Estimates for ideal, clean interfaces

monoclinic Ni3Sn4(001)/cubic LaRh2(100)
functional: estimated r2SCAN+rVV10
ideal work of separation (W_sep): 2.7 J m⁻²

tetragonal Zr5Te4(100)/cubic ZnSe(110)
functional: estimated r2SCAN+rVV10
remark: this method failed a lab check: work of separation
ideal work of separation (W_sep): 0.75 J m⁻²

β-Co(110)/3C-Ag(110)
functional: estimated r2SCAN+rVV10
ideal work of separation (W_sep): 2.43 J m⁻²

Fm-3m LiBr(110) on F-43m GaAs(110)
functional: estimated r2SCAN+rVV10
ideal work of separation (W_sep): 0.65 J m⁻²

face-centered cubic Al(111)/tetragonal Bi2OS2(001)
functional: estimated r2SCAN+rVV10
remark: this method failed a lab check: work of separation
ideal work of separation (W_sep): 0.61 J m⁻²

tetragonal Ni2B(101)/hexagonal Be(0001)
functional: estimated r2SCAN+rVV10
ideal work of separation (W_sep): 4.12 J m⁻²

Pm-3n Nb3Sn(111) on Fd-3m Bi2Ir2O7(111)
functional: estimated r2SCAN+rVV10
ideal work of separation (W_sep): 3.58 J m⁻²

P213 PdGa(110) on P21/m ZrTe3(001)
functional: estimated r2SCAN+rVV10
ideal work of separation (W_sep): 1.14 J m⁻²